Formula & Symmetry & System & Theory & Remark & Transition level above valence band (0/-1) [eV] \\
\hline
Pr₂(HAsO₃)₃·H₂O & P2₁/c, No. 14 & V(H) & ML-HSE06 hybrid DFT & further charges may be stable; 4f levels left out & 2.86 \\
Ba₂SrAl₂P₄ & C2/m, No. 12 & C(P) & ML-DD-RSH-CAM & further charges may be stable & 0.19 \\
Na₂Mo₃Se₄ & Pm, No. 6 & N(Se) & ML-HSE06 hybrid DFT & further charges may be stable & 0.41 \\
BSe₂ & P1, No. 1 & As(Se) & ML-HSE06 hybrid DFT & further charges may be stable & 1.37 \\
keutschite (AgCu₂AsS₄) & - & Ge(As) & ML-r2SCAN with HSE06 band edges & further charges may be stable & 0.05 \\
Co₂GaPN₄ & I4̄, No. 82 & Nᵢ & ML-HSE06 hybrid DFT & further charges may be stable & 1.75 \\
Nd₅GaGe₂O₁₃ & P2₁/m, No. 11 & V(Ga) & ML-r2SCAN with HSE06 band edges & further charges may be stable; 4f levels left out & 1.73 \\
SnNiF₆ & R3̄m, No. 166 & V(Ni) & ML-r2SCAN with HSE06 band edges & further charges may be stable & 2.24 \\